Estimates, from a fitted model

Each compound, then its ML-estimated volume per atom [Å³ per atom]
IO7Ta3 (Pnma) | 15.3
Cu2 Mn1 Sb1 | 15.3
Fe$_{0.97}$Ga$_{0.03}$As$_2$H$_6$NO$_8$ | 10.3
Sr3Zn5Fe2O11 | 13.4
As2 K1 Sr2 | 32
Al1 Ca1 La1 S4 | 23
B3 H4 Li3 O8 | 8.7
Be1 H4 K2 | 15.7
KGe2I5O15 | 15.8
Cd2 P4 Si1 Sn1 | 23
Er2Mo3H2Se1.9Cr0.1O17 | 13.0
Rb2Ce2PtSeF8 | 18.2
ReC2I2S2 | 26
Ba2 Mo1 S6 Zn1 | 24
Bi2 O13 Pr4 Sr2 Zn2 | 14.8
Sn$_{0.92}$Sb$_{0.08}$C$_4$N$_2$H$_6$S$_2$ | 13.4
Cl4 S3 Zr4 | 22
Ga2 Hg3 O6 | 13.9
Ga2 P3 Y1 | 21
tetragonal Ba2 S6 Zr1 (P4$_2$/nmc) | 25
monoclinic Ag1 Nb6 Te6 (C2/m) | 24
As3 Cs4 Sb1 Se7 | 35
CaAlBiO4 | 14.2
Ge1 In1 Rh1 | 17.4